Machine-learning estimates, not calculations

P6/mmm YCo5(11-21) on P-6m2 LiPd(10-11) by ML-estimated r2SCAN+rVV10 => ideal work of separation 3.08 J m⁻²
L12 VIr3(100)/pyroxene-type BiGaO3(001) interface by ML-estimated r2SCAN+rVV10 (remark: this method failed a lab check: work of separation) => ideal work of separation 2.42 J m⁻²